# Learned estimates of DFT results for known or invented materials (not simulated directly)

compound; space group; case; theory; electron affinity (EA) [eV]
SnWS₄ (tin tungsten sulfide); P2/c; (010) slab, from the bulk band edges; ML-HSE06; 4.47
Fe₃₂Si₂WO₄₁; C2/c; (111̄) slab, from the bulk band edges; ML-HSE06; 2.71